Estimates, from a fitted model

In addition, the ML-estimated formation enthalpy of Ba6Ti3CrH2S16 is -1.8 eV per atom.